Crystal  Space group  System  Method  Remark  Result
Sn4W4F21  C2/c  -  ML-HSE06  -  predicted Eg 2.14 eV
NiSi2(110) (Fm-3m)/Ti3B4(001) (Immm)  -  -  ML-r2SCAN+rVV10  this method failed a lab check  work of interfacial separation 3.25 J m⁻²
GaS  P63/mmc  interstitial H  an ML model of the study of a defect (r2SCAN+rVV10, against HSE06's band edges)  further charges may be stable  defect formation energy at mid-gap under the most favorable growth conditions 1.92 eV
Cd3W8Se16  P-3m1, #164  neutral Se vacancy defect, Se-rich  ML-r2SCAN+rVV10  -  defect formation enthalpy ΔHf 3.14 eV